Machine-learning estimates, not calculations

| Formula | Symmetry | System | Theory | Result |
|---|---|---|---|---|
| alpha-Al₂O₃ | - | Zr–Ni complex (Zr(Al)–Niᵢ) | estimated HSE06 hybrid DFT | pairing energy (positive = bound) for Zr(Al)• + Niᵢ•• ⇌ (Zr(Al)-Niᵢ)••• -0.85 eV |
| wurtzite ZnO | P6₃mc | Sc–F complex (Sc(Zn)–Fᵢ) | ML-estimated HSE06 hybrid DFT | pairing energy (positive = bound) for E_F at midgap 0.91 eV |
| HfO2 | Pca21 | Te on O's site next to a vacancy of Hf | estimated HSE06 hybrid DFT | pairing energy (positive = bound) for neutral pair from neutral constituents 6.37 eV |
| cubic diamond (C) | - | Ge–Cl complex (Ge(C)–Clᵢ) | ML-HSE06 hybrid DFT | pairing energy (positive = bound) for E_F at midgap 0.12 eV |